Learned estimates of DFT results for known or invented materials (not calculations).

With ML-r²SCAN, we obtain for Hf in dilute solid solution in Zr [P63/mmc] a solution enthalpy referenced to the pure solute element of 0.12 eV.